Estimated by a model fitted to DFT

Task: estimate the ML-HSE06 result for Sn on Ga's site next to a vacancy of P in zinc-blende GaP (F-43m) (remark: shallow levels aren't counted).
Answer: E(0/1−) - E_VBM 1.67 eV

Q: What does ML-estimated HSE06 give for F on Si's site next to O on C's site in 3C-SiC (F-43m) (remark: shallow levels aren't counted)?
A: The E(3+/2+) - E_VBM is 0.39 eV.

Task: estimate the ML-HSE06 result for the antimony–palladium complex (Sb_Ge–Pd_Ge) in Ge (germanium).
Answer: association energy (Pd_Ge^1- + Sb_Ge^1+ ⇌ (Pd_Ge-Sb_Ge)^0, isolated defects minus complex) 0.49 eV

Q: What does ML-HSE06 give for interstitial Li next to interstitial Li in wurtzite GaN (P63mc)?
A: The association energy (Li_i^1+ + Li_i^1+ ⇌ (Li_i-Li_i)^2+, isolated defects minus complex) is -0.29 eV.